PrV3O9 in C2221 by ML-DFT-r2SCAN → strongest IR peak position 779 cm^-1
Ge(OH)F in P212121 by ML-DFT-r2SCAN → strongest IR peak position 2134 cm^-1
Y2Ba2Te5 in Ima2, orthorhombic by ML-DFT-r2SCAN → strongest IR peak position 134 cm^-1
Bi3Ag3GeS8 in P212121, orthorhombic by ML-DFT-r2SCAN → strongest IR peak position 215 cm^-1
CrThO3 in P63cm by ML-r2SCAN+U and HSE06 → strongest IR peak position 302 cm^-1
PtZnSr3O6 in R-3c, rhombohedral by ML-DFT-r2SCAN → strongest IR peak position 544 cm^-1
Mo2Bi6O15 in P1, triclinic by ML-r2SCAN+rVV10 and r2SCAN → strongest IR peak position 709 cm^-1
HgBeTe2 in Pna21 by ML-DFT-r2SCAN → strongest IR peak position 443 cm^-1
CaLiAs in F-43m, cubic by ML-DFT-r2SCAN → strongest IR peak position 264 cm^-1
BaLi2GeSe3S in Cm, monoclinic by ML-r2SCAN+rVV10 and HSE06 → strongest IR peak position 351 cm^-1
Ti2DyO5 in Pbam, orthorhombic by ML-r2SCAN+U and HSE06 → strongest IR peak position 463 cm^-1
RuAg3F7 in Cm, monoclinic by ML-PBEsol+U → strongest IR peak position 562 cm^-1